* FAlPb3 (No. 107): ML-DFT (r2SCAN) visible transmittance T_vis at a film thickness of 10 nm 18.4 %
* Pd4In3B (No. 146): ML-DFT (r2SCAN) visible transmittance T_vis at a film thickness of 10 nm 21.5 %
* RhV4Y3 (No. 12): ML-DFT (r2SCAN) visible transmittance T_vis at a film thickness of 10 nm 21.5 %
* Sr2Rh2GeSi (No. 99): ML-DFT (r2SCAN) visible transmittance T_vis at a film thickness of 10 nm 40.2 %